* diamond(001)–V5Si3 interface: ML-r2SCAN with HSE06 band edges (remark: this method failed a lab check) ΦBn 3.97 eV
* β-Ga2O3(100)–Ti3Rh5 interface: ML-r2SCAN with HSE06 band edges (remark: this method failed a lab check) ΦBn 0.39 eV